monolayer HfSe$_{2}$ in contact with Sn(101) / ML-r2SCAN+rVV10 / unrelaxed work of separation W$_{sep}$ 0.4 J m-2
monolayer HfS2 on Ti(0001) / ML-r2SCAN+rVV10 / unrelaxed work of separation W$_{sep}$ 3.2 J m-2
monolayer antimonene in contact with Cu(110) / ML-r2SCAN+rVV10 / unrelaxed work of separation W$_{sep}$ 1.3 J m-2
monolayer GaS in contact with TaN(110) / ML-r2SCAN+rVV10 / unrelaxed work of separation W$_{sep}$ 2.8 J m-2
monolayer GaSe in contact with Co(10$\bar{1}$0) / ML-r2SCAN+rVV10 / unrelaxed work of separation W$_{sep}$ 0.8 J m-2
monolayer SnSe$_{2}$ in contact with Cd(0001) / ML-r2SCAN+rVV10 / unrelaxed work of separation W$_{sep}$ 0.7 J m-2
monolayer SnSe in contact with CoSi$_{2}$(111) / ML-r2SCAN+rVV10 / unrelaxed work of separation W$_{sep}$ 0.9 J m-2
monolayer TiS$_{3}$ in contact with Y(10$\bar{1}$0) / ML-r2SCAN+rVV10 / unrelaxed work of separation W$_{sep}$ 6.3 J m-2
monolayer PbI$_{2}$ in contact with TaC(100) / ML-r2SCAN+rVV10 / unrelaxed work of separation W$_{sep}$ 0.4 J m-2
monolayer TiS$_{3}$ in contact with Sn(101) / ML-r2SCAN+rVV10 / unrelaxed work of separation W$_{sep}$ 0.4 J m-2
monolayer MoSi$_{2}$N$_{4}$ in contact with Td-MoTe$_{2}$ / ML-r2SCAN+rVV10 / unrelaxed work of separation W$_{sep}$ 0.3 J m-2
monolayer PtS$_{2}$ in contact with WSi$_{2}$(110) / ML-r2SCAN+rVV10 / unrelaxed work of separation W$_{sep}$ 1.4 J m-2
monolayer TiS3 on Al(100) / ML-r2SCAN+rVV10 / unrelaxed work of separation W$_{sep}$ 2.4 J m-2
monolayer ZrSe$_{3}$ in contact with AuAl$_{2}$(111) / ML-r2SCAN+rVV10 / unrelaxed work of separation W$_{sep}$ 1.5 J m-2
monolayer BiOBr on Sc(10-10) / ML-r2SCAN+rVV10 / unrelaxed work of separation W$_{sep}$ 2.2 J m-2
monolayer WSi2N4 on TiS2 / ML-r2SCAN+rVV10 / unrelaxed work of separation W$_{sep}$ 0.3 J m-2
monolayer GaSe in contact with NiAl(110) / ML-r2SCAN+rVV10 / unrelaxed work of separation W$_{sep}$ 0.3 J m-2
monolayer MoSi$_{2}$N$_{4}$ in contact with Ru(11$\bar{2}$0) / ML-r2SCAN+rVV10 / unrelaxed work of separation W$_{sep}$ 0.9 J m-2
monolayer Sb$_{2}$Te$_{3}$ in contact with As(01$\bar{1}$2) / ML-r2SCAN+rVV10 / unrelaxed work of separation W$_{sep}$ 0.3 J m-2
monolayer MoS2 on PtTe2 / ML-r2SCAN+rVV10 / unrelaxed work of separation W$_{sep}$ 0.3 J m-2
monolayer InSe on Tl(10-10) / ML-r2SCAN+rVV10 / unrelaxed work of separation W$_{sep}$ 0.4 J m-2
monolayer MoTe$_{2}$ in contact with Td-WTe$_{2}$ / ML-r2SCAN+rVV10 / unrelaxed work of separation W$_{sep}$ 0.3 J m-2
monolayer PtTe$_{2}$ in contact with As(0001) / ML-r2SCAN+rVV10 / unrelaxed work of separation W$_{sep}$ 0.3 J m-2